Pt3Ta–amorphous alumina interface; ML-DFT (r2SCAN) (remark: a learned potential made the glass; this method failed a lab check); gate electrode EWF 4.83 eV
gold(111) contact to 1L-PtS2; ML-r2SCAN+rVV10; unrelaxed work of separation W_sep 0.74 J/m^2
Ba3Ca3In2Sb6 (Pm, no. 6); ML-DFT (r2SCAN); shear modulus G 19.2 GPa
tetragonal molybdenum dioxide (100) on a barium zirconate (100) substrate; ML-r2SCAN+rVV10 with HSE06 band edges (remark: this method failed a lab check); Schottky barrier Φn 2.89 eV
Ca5GeP2 (P212121); ML-HSEsol; static dielectric constant ε0 20.3
Pt3Sn (R-3m); ML-DFT-PBEsol; B0 222 GPa
TaAlInTe2S (P4/mmm, no. 123); ML-DFT (r2SCAN); intraband plasma frequency 3.35 eV
BaCa2O3 (P-3m1, no. 164); ML-DFT (r2SCAN); optical dielectric constant calculated with r2SCAN 3.75
Sb2SiSe4 (20-25) surface (R3m, no. 160); ML-DFT (r2SCAN); r²SCAN adsorption energy of H 0.01 eV
Ge7Sn/amorphous indium oxide interface; ML-r2SCAN with hybrid band edges (remark: a learned potential made the glass; this method failed a lab check); conduction-band offset ΔEc (In2O3 relative to Ge7Sn) -0.41 eV
BaCaTi7O16 (P63/mmc), Ti vacancy; ML-hybrid DFT (HSE06) (remark: further charges may be stable); donor level (+/0) above Ev 1.10 eV
Mg2AsN3 (Cmc21, no. 36), Mg antisite on the As site (MgAs); ML-r2SCAN with HSE06 band edges (remark: further charges may be stable); acceptor level (0/-) above Ev 1.70 eV